Output of a DFT surrogate for known or invented materials:

With ML-DFT-r2SCAN, we obtain for the (110) surface plane of CuSb$_{2}$BTe$_{4}$ (I$\bar{4}$, #82) a surface energy of 0.20 J/m2.